Estimates for ideal, clean interfaces

Task: estimate the ML-estimated r2SCAN+rVV10 result for Pm-3m TiRe(110) on I4/mmm Ba2HfS4(001) (remark: this method failed a lab check: work of separation).
Answer: ideal work of separation 1.7 J/m^2